Machine-learning estimates, not calculations

Task: estimate the surrogate r2SCAN+rVV10 result for Ni3C(01-12) deposited on Mg4Nb2O9(0001) (remark: this method failed a lab check: work of separation).
Answer: ideal work of separation (W_sep) 1.92 J/m2

Q: What does surrogate r2SCAN+rVV10 give for KBr(100) deposited on Ag2BaGeS4(001)?
A: The ideal work of separation (W_sep) is 0.32 J/m2.

Task: estimate the surrogate r2SCAN+rVV10 result for Pm-3m BaZrO3(100) on I4/mmm SnF4(001).
Answer: ideal work of separation (W_sep) 0.58 J/m2

Task: estimate the surrogate r2SCAN+rVV10 result for NiSi(011) deposited on CoPt(001).
Answer: ideal work of separation (W_sep) 3.69 J/m2